Rough figures, taken from calculations and perturbed at random

approximate hybrid DFT (HSE06) gives a defect pair of an O vacancy and a Si-for-La substitution (V_{O}–Si_{La}) in hexagonal La2O3 (space group P-3m1) a transition level ε(2+/+) measured down from the CBM of 1.52 eV.

approximate hybrid DFT (HSE06) predicts that a defect pair of F at an interstitial site and a C-for-O substitution (F_{i}–C_{O}) in bixbyite In2O3 (space group Ia-3) (remark: C_O–F_i(+2) can rearrange into a lower defect; at or just beyond a band edge in HSE06) has a transition level ε(2+/0) measured down from the CBM of -0.45 eV.

approximate hybrid DFT (HSE06) predicts that a defect pair of a Zn vacancy and a N-for-Te substitution (V_{Zn}–N_{Te}) in ZnTe (space group F-43m) (remark: N_Te–v_Zn can rearrange into a lower defect) has a transition level ε(2-/3-) measured down from the CBM of 0.32 eV.

approximate hybrid DFT (HSE06) predicts that a defect pair of a Sc-for-Hf substitution and a C-for-O substitution (Sc_{Hf}–C_{O}) in ordered Hf0.5Zr0.5O2 (space group Pc) (an ordered alloy) has a transition level ε(+/-) measured down from the CBM of 1.77 eV.

approximate hybrid DFT (HSE06) gives a defect pair of H at an interstitial site and a Be substitutional (H_{i}–Be_{C}) in diamond (C) a transition level ε(0/-) measured down from the CBM of 4.48 eV.

approximate hybrid DFT (HSE06) predicts that Si on Hf's site next to Ti on Hf's site in HfSiO4 (space group I41/amd) (remark: Si_Hf–Ti_Hf(-4) may not be converged) has a transition level ε(3-/4-) measured down from the CBM of 0.71 eV.

approximate hybrid DFT (HSE06) predicts that a defect pair of H at an interstitial site and a Ga-for-Si substitution (H_{i}–Ga_{Si}) in α-quartz SiO2 has a transition level ε(+/0) measured down from the CBM of 7.39 eV.

approximate hybrid DFT (HSE06) gives a defect pair of a P-for-Si substitution and an Al-for-Si substitution (P_{Si}–Al_{Si}) in sinoite (Si2N2O) a transition level ε(0/2-) measured down from the CBM of 1.52 eV.

approximate hybrid DFT (HSE06) gives a defect pair of a Zr-for-Al substitution and a Ca-for-Al substitution (Zr_{Al}–Ca_{Al}) in wurtzite AlN (space group P63mc) (remark: at or just beyond a band edge in HSE06) a transition level ε(-/2-) measured down from the CBM of 0.31 eV.

approximate hybrid DFT (HSE06) gives F on O's site next to N on O's site in cubic Y2O3 (space group Ia-3) (remark: F_O–N_O(+5) may not be converged) a transition level ε(5+/3+) measured down from the CBM of 4.66 eV.

approximate hybrid DFT (HSE06) gives a defect pair of F at an interstitial site and a Sb-for-Si substitution (F_{i}–Sb_{Si}) in zinc-blende Si0.5Ge0.5 (an ordered alloy) (remark: Sb_Si–F_i(+2) can rearrange into a lower defect; at or just beyond a band edge in HSE06) a transition level ε(2+/0) measured down from the CBM of 1.73 eV.

approximate hybrid DFT (HSE06) gives a defect pair of a Na-for-Mg substitution and a Na-for-Mg substitution (Na_{Mg}–Na_{Mg}) in periclase (MgO) a transition level ε(-/2-) measured down from the CBM of 5.11 eV.

approximate hybrid DFT (HSE06) gives a defect pair of H at an interstitial site and a C vacancy (H_{i}–V_{C}) in 3C-SiC (space group F-43m) (remark: the atom fills the vacancy) a transition level ε(3+/+) measured down from the CBM of 1.03 eV.

approximate hybrid DFT (HSE06) predicts that a defect pair of a N interstitial and a P-for-N substitution (N_{i}–P_{N}) in wurtzite GaN (remark: P_N–N_i(+3) has rearranged away from the named sites) has a transition level ε(3+/+) measured down from the CBM of 2.19 eV.

approximate hybrid DFT (HSE06) predicts that a defect pair of an Al vacancy and a Mg-for-Al substitution (V_{Al}–Mg_{Al}) in theta-Al2O3 (remark: Mg_Al–v_Al(-3) may not be converged; Mg_Al–v_Al(-4) may not be converged; Mg_Al–v_Al can rearrange into a lower defect) has a transition level ε(3-/4-) measured down from the CBM of 3.39 eV.

approximate hybrid DFT (HSE06) gives La on Zr's site next to a vacancy of O in monoclinic ZrO2 (space group P21/c) a transition level ε(0/-) measured down from the CBM of 0.72 eV.